Values estimated by a neural network for known or invented materials.

ML-HSEsol run on RbCaICl4 (Pna2_1) finished: energy of formation = -1.8 eV per atom
ML-r²SCAN+rVV10 run on Cs2AgYI6 (Fm-3m) finished: energy of formation = -1.5 eV per atom
ML-r2SCAN meta-GGA run on Mg3Co4Ag4 (I-43m) finished: energy of formation = 0.1 eV per atom
ML-r2SCAN meta-GGA run on Sr2Ir3GaAs4 (P-4m2) finished: energy of formation = -0.7 eV per atom
ML-HSE06+D3 run on Au2SeSBr2 (R-3m) finished: energy of formation = -0.1 eV per atom
ML-r2SCAN meta-GGA run on Hf3Pt3P4 (I-43d) finished: energy of formation = -1.0 eV per atom
ML-r²SCAN+U run on V2ZnCuNiO8 (R-3) finished: energy of formation = -1.9 eV per atom
ML-r2SCAN meta-GGA run on LaPaAl8C8 (P-1) finished: energy of formation = -0.3 eV per atom
ML-r2SCAN meta-GGA run on HfZn2Rh (P4/mmm) finished: energy of formation = -0.5 eV per atom
ML-HSE06+D3 run on LaAlGa4Te10S3 (C2/c) finished: energy of formation = -0.6 eV per atom
ML-r2SCAN meta-GGA run on Zr2GeO6 (I41/a) finished: energy of formation = -3.1 eV per atom
ML-r2SCAN meta-GGA run on InTa3N6 (Pbca) finished: energy of formation = -0.9 eV per atom